These calculated values have been blurred a little, so none is exact

α-Al2O3, H interstitial in the first coordination shell of Cl substituting for O by approximate HSE06 (remark: at or just beyond a band edge in HSE06) → ε(0/-2) referenced to the valence band edge 8.48 eV
beta-Ga2O3 (C2/m), C on O's site next to interstitial Ga by approximate HSE06 → transition level above valence band (+3/+1) 1.99 eV